- Ca2MgTeO6 (space group P21/c): ML-r2SCAN+U shifted to the HSE06 gap photon energy hν at the 10 per micron onset of direct absorption 5.97 eV
- orthorhombic CsAgSrBr4 (space group Imma): ML-r2SCAN+rVV10 shifted to the HSE06 gap photon energy hν at the 10 per micron onset of direct absorption 5.33 eV
- triclinic Tl2Ag2US4 (space group P-1): ML-r2SCAN shifted to the HSE06 gap photon energy hν at the 10 per micron onset of direct absorption 3.01 eV
- TcB3O8 (space group I212121): ML-r2SCAN shifted to the HSE06 gap photon energy hν at the 10 per micron onset of direct absorption 4.02 eV
- orthorhombic Sr2SiSe2S2 (space group Ama2): ML-r2SCAN+rVV10 shifted to the HSE06 gap photon energy hν at the 10 per micron onset of direct absorption 4.50 eV
- Tm2SiO5 (space group P-6): ML-r2SCAN shifted to the HSE06 gap photon energy hν at the 10 per micron onset of direct absorption 7.45 eV
- trigonal Cs3Na2Fe5H6F9 (space group P3): ML-r2SCAN+U shifted to the HSE06 gap photon energy hν at the 10 per micron onset of direct absorption 5.13 eV
- trigonal Ba5Ti2W2O15 (space group P-3m1): ML-r2SCAN shifted to the HSE06 gap photon energy hν at the 10 per micron onset of direct absorption 4.59 eV
- SrAuIrO6 (space group C2): ML-r2SCAN shifted to the HSE06 gap photon energy hν at the 10 per micron onset of direct absorption 1.79 eV
- monoclinic MnAl2Cl8 (space group C2/c): ML-r2SCAN+U+rVV10 shifted to the HSE06 gap photon energy hν at the 10 per micron onset of direct absorption 6.74 eV
- monoclinic K2CoFe(CN)6 (space group P21/c): ML-r2SCAN shifted to the HSE06 gap photon energy hν at the 10 per micron onset of direct absorption 4.66 eV
- orthorhombic RaNb2O6 (space group Pbam): ML-r2SCAN shifted to the HSE06 gap photon energy hν at the 10 per micron onset of direct absorption 4.89 eV